Estimates from a network trained on simulations for real and hypothetical materials.

[ML-r²SCAN+rVV10 with HSE06 band edges] cubic LaMg(111) on orthorhombic AgCu2PS4(110) (remark: this method failed a lab check): electron barrier height = 1.30 eV
[ML-r²SCAN+rVV10 with HSE06 band edges] cubic HfIr3(111) on orthorhombic NdGaO3(001) (remark: this method failed a lab check; 4f levels left out): electron barrier height = 2.26 eV
[ML-r²SCAN+rVV10 with HSE06 band edges] hexagonal PtSb(10-11) on monoclinic Ba3As14(011) (remark: this method failed a lab check): electron barrier height = 0.85 eV
[ML-r²SCAN+rVV10 with HSE06 band edges] P-3m1 Co2AlSi2(01-11) on Fm-3m PbS(100) (remark: this method failed a lab check): electron barrier height = -0.13 eV
[ML-r²SCAN+rVV10 with HSE06 band edges] P213 PdGa(100) on F-43m CuCl(110) (remark: this method failed a lab check): electron barrier height = 1.46 eV
[ML-r²SCAN+rVV10 with HSE06 band edges] cubic CoSi(111) on rhombohedral GeTe(11-20) (remark: this method failed a lab check): electron barrier height = 0.66 eV
[ML-r²SCAN+rVV10 with HSE06 band edges] cubic TmAu(100) on orthorhombic FeP2(010) (remark: this method failed a lab check; 4f levels left out): electron barrier height = 0.36 eV
[ML-r²SCAN+rVV10 with HSE06 band edges] cubic Cu(111) on rhombohedral In6WO12(0001) (remark: this method failed a lab check): electron barrier height = 0.33 eV
[ML-r²SCAN+rVV10 with HSE06 band edges] hexagonal V2AlC(0001) on CdMgTe2(100) [P-4m2] [zincblende (110)] (remark: this method failed a lab check): electron barrier height = 0.27 eV
[ML-r²SCAN+rVV10 with HSE06 band edges] I4/mcm Mo5Si3(110) on P-3m1 SnS2(0001) (remark: this method failed a lab check): electron barrier height = 0.63 eV
[ML-r²SCAN+rVV10 with HSE06 band edges] hexagonal AuSn(10-10) on rhombohedral MgAl2Se4(0001) (remark: this method failed a lab check): electron barrier height = 0.65 eV
[ML-r²SCAN+rVV10 with HSE06 band edges] orthorhombic LaRh(001) on trigonal CaMg2N2(0001) (remark: this method failed a lab check): electron barrier height = 1.72 eV